According to ML-r2SCAN meta-GGA, Ge₂MoAs₂Pd₅ (P6̄m2, hexagonal) has an estimated energy band gap of 0.0 eV.
According to ML-r2SCAN meta-GGA, the (130) surface of Sr2Cu3Sn5 (Ibam) has a WF of 3.8 eV.
According to ML-r2SCAN with HSE06 band edges, a vacant calcium site in Ca₃C₃Se (P1, triclinic) (in the growth that favours it most) (remark: further charges may be stable) has a ΔHf (EF = E_VBM + Eg/2) of 2.0 eV.
According to ML-r2SCAN+rVV10 with HSE06 band edges, P42/mnm TaO2(100) on P63mc ZnO(10-10) (remark: this method failed a lab check) has a Schottky barrier to the conduction band of -0.3 eV.
According to ML-r2SCAN+rVV10, a (101)-oriented surface of CsKAl₆O₄N₄ (C222, orthorhombic) has an ionization potential (IP) of 4.0 eV.
At the ML-r2SCAN meta-GGA level, GdAgCr₂O₈ (P3̄, trigonal) shows a hole effective mass mh* of 8 mₑ.
At the ML-r2SCAN+rVV10 level, the C54-structured titanium disilicide (001)/titanium nitride (001) interface (remark: this method failed a lab check) shows a W_sep of 1.9 J/m².
According to ML-r2SCAN meta-GGA, Li₉In₂N₅ (P1̄, triclinic) has an electron band mass of 0.3 mₑ.
According to ML-HSE06 hybrid DFT, a chromium dopant on a tin site in Ca₂PtSnO₆ (P2₁/c, monoclinic) (remark: further charges may be stable) has a (+1/0) level relative to the valence band maximum of 0.2 eV.
According to ML-r2SCAN meta-GGA, a dilute Si solute in La (P6₃/mmc, hexagonal) has a solution energy relative to the elemental solute of -1.0 eV.
According to ML-r2SCAN+U, the (100) surface of Ca3Mn2S7 (Cmc21) (from the bulk band edges) has an ionization potential (IP) of 4.9 eV.
At the ML-r2SCAN with hybrid band edges level, amorphous Ca2B2O5 on GaN (remark: a learned potential made the glass; this method failed a lab check) shows a conduction band offset (CBO, the insulator minus the semiconductor) of 2.6 eV.